Properties predicted by machine learning for possibly hypothetical materials (not simulated directly):

Ag3VS4 in C2/c, Mo on V's site
functional: an ML model of the study of a defect (r²SCAN, against HSE06's band edges)
remark: further charges may be stable
formation energy of the defect with the Fermi level at mid-gap, under growth conditions that favour it: 0.8 eV